At the ML-r²SCAN+rVV10 level, amorphous Si87Zr13 oxynitride with 40% N (remark: a learned potential made the glass) shows a mass per unit volume of 3.0 g cm⁻³.
At the ML-r²SCAN+rVV10 level, amorphous Hf75Cu25 oxide (remark: a learned potential made the glass) shows a mass per unit volume of 9.0 g cm⁻³.
At the ML-r²SCAN+rVV10 level, glassy ZnO–B<sub>2</sub>O<sub>3</sub>–Lu<sub>2</sub>O<sub>3</sub> (79.5 mol% ZnO, 12 mol% B<sub>2</sub>O<sub>3</sub>, 8.4 mol% Lu<sub>2</sub>O<sub>3</sub>) (remark: a learned potential made the glass) shows a mass per unit volume of 5.7 g cm⁻³.
At the ML-r²SCAN+rVV10 level, glassy B<sub>0.37</sub>Si<sub>0.34</sub>Ba<sub>0.29</sub>O<sub>0.78</sub>N<sub>0.5</sub> (remark: a learned potential made the glass) shows a mass per unit volume of 3.6 g cm⁻³.
At the ML-r²SCAN+rVV10 level, glassy TiO<sub>2</sub>–Nb<sub>2</sub>O<sub>5</sub> (74.2 mol% TiO<sub>2</sub>, 25.8 mol% Nb<sub>2</sub>O<sub>5</sub>) (remark: a learned potential made the glass) shows a mass per unit volume of 4.2 g cm⁻³.
At the ML-r²SCAN+rVV10 level, glassy SiO<sub>2</sub>–BaO (59 mol% SiO<sub>2</sub>, 41 mol% BaO) (remark: a learned potential made the glass) shows a mass per unit volume of 3.9 g cm⁻³.
At the ML-r²SCAN+rVV10 level, amorphous Bi71Nb17Ti6Hf6 oxide (remark: a learned potential made the glass) shows a mass per unit volume of 7.7 g cm⁻³.
At the ML-r²SCAN+rVV10 level, glassy TeO<sub>2</sub>–In<sub>2</sub>O<sub>3</sub>–Al<sub>2</sub>O<sub>3</sub> (69.3 mol% TeO<sub>2</sub>, 17.6 mol% In<sub>2</sub>O<sub>3</sub>, 13.1 mol% Al<sub>2</sub>O<sub>3</sub>) (remark: a learned potential made the glass) shows a mass per unit volume of 5.4 g cm⁻³.
According to ML-DFT (r2SCAN), melt-quenched amorphous Nb<sub>48</sub>Ni<sub>33</sub>Ta<sub>15</sub>Ga<sub>4</sub> (at.%) (remark: a learned potential made the glass) has a mass per unit volume of 10.0 g cm⁻³.
At the ML-r²SCAN+rVV10 level, amorphous Bi58Ta42 oxide (remark: a learned potential made the glass) shows a mass per unit volume of 8.4 g cm⁻³.
At the ML-r²SCAN+rVV10 level, glassy TiO<sub>2</sub>–HfO<sub>2</sub>–Al<sub>2</sub>O<sub>3</sub> (56.4 mol% TiO<sub>2</sub>, 37.2 mol% HfO<sub>2</sub>, 6.4 mol% Al<sub>2</sub>O<sub>3</sub>) (remark: a learned potential made the glass) shows a mass per unit volume of 6.0 g cm⁻³.
At the ML-DFT (r2SCAN) level, amorphous Ni66Ti23Nb11 (remark: a learned potential made the glass) shows a mass per unit volume of 7.9 g cm⁻³.
At the ML-DFT (r2SCAN) level, melt-quenched amorphous Ni<sub>76</sub>Fe<sub>10</sub>B<sub>14</sub> (at.%) (remark: a learned potential made the glass) shows a mass per unit volume of 8.5 g cm⁻³.
According to ML-DFT (r2SCAN), glassy Fe<sub>50</sub>Si<sub>19</sub>B<sub>31</sub> (at.%) (remark: a learned potential made the glass) has a mass per unit volume of 6.3 g cm⁻³.
At the ML-r²SCAN+rVV10 level, glassy Hf<sub>0.78</sub>Lu<sub>0.22</sub>O<sub>0.76</sub>N<sub>0.76</sub> (remark: a learned potential made the glass) shows a mass per unit volume of 10.0 g cm⁻³.
According to ML-r²SCAN+rVV10, amorphous Al58Si20La17Sr5 oxide (remark: a learned potential made the glass) has a mass per unit volume of 3.7 g cm⁻³.